formula	space group	theory	Young's modulus of elasticity [GPa]
monoclinic Rb$_3$Nb$_3$O$_6$(BO$_3$)$_2$	C2/m	ML-r²SCAN	122
orthorhombic AlTlFe$_6$Te$_2$	C222	ML-PBEsol	83
tetragonal Y$_5$NiSi$_4$	P4/mmm	ML-r²SCAN	120
monoclinic Zn$_{14}$InSc$_3$O$_{20}$	P2/m	ML-PBEsol	131
orthorhombic Sr$_{14}$C$_2$N$_{10}$O$_3$	Cmcm	ML-r²SCAN	75
orthorhombic NaRhS$_2$	Pnma	ML-r²SCAN	82
monoclinic ScSbSe$_3$	C2/c	ML-r2SCAN+rVV10	50
Ge3Ni12Tm	P-1, No. 2	ML-r²SCAN	188